## Cu6WSiS8 [P63mc]
ML-r2SCAN, quasi-harmonic to first order results
αV/3 at room temperature (r2SCAN): 11.2 ppm/K

## InSI [No. 14]
ML-r2SCAN+rVV10 results
me*: 0.42 mₑ

## Zn3MoN4 [Pmn21], (010) surface, from the bulk band edges
ML-DFT (r2SCAN) results
ionisation energy: 5.69 eV

## amorphous strontium tantalum silicon oxide (Ta/(Sr+Ta+Si) = 0.37, Si/(Sr+Ta+Si) = 0.25)
an ML model of a learned potential results
density ρ: 5.31 g/cm³

## amorphous Ge31Sb24Se45
ML-r2SCAN with HSE06's shift results
remark: a learned potential made the glass; this method failed a lab check
predicted optical band gap Eg from the Tauc plot: 0.70 eV

## Nd3Fe3Cu (021) [No. 63]
an ML model of the study of adsorption in HSE06 (starting from r2SCAN's structures) results
E_ads of H2O (HSE06): -0.73 eV

## NiAl2TiO6 [C2]
ML-r2SCAN+U results
me*: 7.0 mₑ

## Hf6Ge2C (011) [No. 25]
ML-DFT (r2SCAN) results
surface formation energy: 2.04 J/m²

## Rb2InAlSe4 [No. 82], Rb-on-In antisite, in the growth regime where the defect forms most readily
ML-r2SCAN+rVV10 with HSE06 band edges results
remark: further charges may be stable
formation energy for EF in the middle of the band gap: 1.94 eV

## Ba2MgHfSe5 (100) [No. 36]
ML-r2SCAN+rVV10 results
surface formation energy: 0.75 J/m²

## MgSeO3 [Pnma], N on O's site
ML-r2SCAN with HSE06 band edges results
remark: further charges may be stable
acceptor ionization energy (0/−1): 2.18 eV

## Co2FeGa (110) [No. 225]
ML-RPBE results
RPBE-calculated adsorption energy E_ads for OH: -0.27 eV

## Ir2Ga2P (0001) [No. 164]
ML-DFT (PBEsol) results
workfunction: 4.88 eV

## ordered Sr0.8Ca0.2Au [No. 123]
ML-DFT (r2SCAN) results
predicted bandgap: 0.00 eV

## Sc2PdGe [No. 225]
ML-DFT (r2SCAN) results
room-temperature resistivity: 49 uOhm cm

## bilayer AgS2Cl
ML-r2SCAN+rVV10 results
remark: this method failed a lab check
energy per unit area required to separate the layers: 0.288 J/m²

## Ir [Fm-3m], dilute W solute
ML-DFT (r2SCAN) results
solution energy referenced to the solute's elemental chemical potential: -1.21 eV

## LiSr2ReN4 [P21/m]
ML-DFT (r2SCAN) results
remark: without LO-TO splitting
highest optical phonon frequency at Γ: 965 cm⁻¹

## Ti5Bi5RhO20 [No. 18]
ML-r2SCAN+rVV10 results
E_form: -2.28 eV/atom

## In5AsSe9 [No. 185]
ML-r2SCAN+rVV10 results
me*: 0.34 mₑ

## Mg2HgCdSe4 [No. 121], Cd-on-Hg antisite, in the growth regime where the defect forms most readily
ML-r2SCAN+rVV10 with HSE06 band edges results
remark: further charges may be stable
formation energy for EF in the middle of the band gap: -0.06 eV

## Ti2Fe2Ir3Pt3 [No. 15]
ML-DFT (r2SCAN) results
Drude plasma energy ħΩ_p: 3.03 eV

## interface between Pb(001) and PtCoO2(01−12) (delafossite type)
ML-r2SCAN+rVV10 results
remark: this method failed a lab check
reversible work per unit area to separate the interface into two free surfaces: 1.34 J/m²

## Mg12CrNi2Pt6 [No. 28]
ML-PBEsol + SOC results
room-temperature resistivity: 19.5 uOhm cm

## pyrochlore Nd2Pt2O7
ML-DFT (r2SCAN) results
Tr(κL)/3 of the isotopically pure material at room temperature (BTE, r2SCAN functional): 14.6 W/m·K

## Im-3m W(110)/P-4m2 InGaP2(100) [zincblende (110)]
ML-r2SCAN+rVV10 with HSE06 band edges results
remark: this method failed a lab check
barrier height ΦBn: 0.51 eV

## In2SiTe3 [P4/mbm], (211) surface
ML-DFT (r2SCAN) results
surface formation energy: 0.12 J/m²

## K0.5Na0.5SbO3/PbTiO3 on LaScO3(001)
an ML model of a dielectric-dependent hybrid + SOC results
remark: this method failed a lab check
conduction-band offset (second layer minus the first layer): 1.93 eV

## Ag3Sn [Pmmn], neutral Sn vacancy, Sn-rich
ML-DFT (r2SCAN) results
formation enthalpy: 0.84 eV

## SrGeS2 [No. 26]
ML-DFT (r2SCAN) results
me*: 0.37 mₑ

## fcc Rh, isolated Cr impurity
ML-DFT (r2SCAN) results
solution energy referenced to the solute's elemental chemical potential: -0.57 eV

## Ibam Ti6Ge5(010) on P42/mnm GeO2(110), fit 2
ML-r2SCAN+rVV10 with HSE06 band edges results
remark: this method failed a lab check
barrier height ΦBn: 0.27 eV